ML-DFT-r2SCAN predicts that palladium monosilicide (P6_3/mmc, hexagonal) has a plasma frequency of 7.29 eV. ML-DFT-r2SCAN gives La2Pt (C2/m) a shear modulus of 15.8 GPa. ML-DFT-r2SCAN gives amorphous Co65Fe3B32 alloy (remark: a learned potential made the glass) a density of 7.99 g/cm³. ML-r²SCAN+rVV10 predicts that 1L SnS2 contacted by Ru(10-11) has a unrelaxed work of separation of 7.18 J/m². ML-HSE06+SOC predicts that the ZnS1−xTex (x = 0.5)/MgS heterojunction, coherently strained to (001)-oriented InP (remark: this method failed a lab check) has an electron barrier from the first layer into the second of 0.30 eV. ML-DFT-r2SCAN gives a neutral Rb vacancy in RbCeHgO3 (Amm2) (Rb-rich) a defect formation energy of 2.64 eV. ML-r²SCAN+rVV10 with HSE06 band edges gives cubic ZnSe(110) on top of tetragonal SnO2(110) a valence offset (film less substrate) of 2.34 eV. ML-DFT-r2SCAN predicts that Nb3Pb on an AlN(10-10) substrate has an interface energy of 2.07 J/m². an ML model of a learned potential predicts that amorphous 65.8Al2O3·14.4Ta2O5·19.8SiO2 has a density of 3.89 g/cm³. ML-r²SCAN with HSE06 band edges gives a vanadium substitutional on germanium in Ba2Ge (Pnma, orthorhombic) (remark: further charges may be stable) a transition level above valence band (+1/0) of 0.14 eV. ML-DFT-r2SCAN predicts that Cu6La9PdSr4 (P6_3mc, hexagonal) has a bulk modulus of 30.6 GPa. ML-r²SCAN with HSE06 band edges predicts that a magnesium substitutional on lanthanum in lanthanum oxide (Ia-3, cubic) (remark: further charges may be stable) has a transition level above valence band (0/-1) of 1.12 eV. ML-r²SCAN with HSE06's shift gives amorphous Hf79C14Zr7 oxide (remark: a learned potential made the glass; this method failed a lab check) a predicted Tauc gap of 5.25 eV. ML-r²SCAN with HSE06 band edges gives LaPb3 on a 4H-SiC(0001) substrate (remark: this method failed a lab check) an electron barrier of 1.37 eV. ML-r²SCAN+U predicts that CdCoMn4O12Ti2 (Ima2, orthorhombic) has a mean electron mass of 1.81 electron masses. ML-DD-r²SCANH with spin-orbit coupling gives Ga4Hg2Se3P3 (Cm) a predicted band gap of 1.11 eV. ML-DFT-r2SCAN predicts that PbSnP2S6 (P21) (remark: without LO-TO splitting) has a top optical phonon of 614 cm⁻¹. ML-r²SCAN with HSE06 band edges gives IrGe on an AlGaN2(0001) substrate (remark: this method failed a lab check) an electron barrier of 2.02 eV. ML-DFT-r2SCAN gives Al3SnN (I4/mmm) an energy of formation of -0.32 eV per atom. ML-DFT-r2SCAN gives amorphous Fe81Zr12Si7 oxide (remark: a learned potential made the glass) a static dielectric constant of 15.3. ML-DFT-r2SCAN predicts that Na2Bi2US6 (C2/m) has a hole mass of 12.4 m_e. ML-r²SCAN with HSE06's shift predicts that amorphous 74.9SnO2·11.7In2O3·13.4SiO2 (remark: a learned potential made the glass; this method failed a lab check) has a predicted Tauc gap of 2.44 eV. ML-r²SCAN with hybrid band edges predicts that a GaN channel with a Hf0.9Ta0.1O1.49N0.37 dielectric (remark: a learned potential made the glass; this method failed a lab check) has an electron barrier of 1.24 eV. ML-r²SCAN+rVV10 gives H3KS (Pmc2_1, orthorhombic) a shear modulus of 6.3 GPa.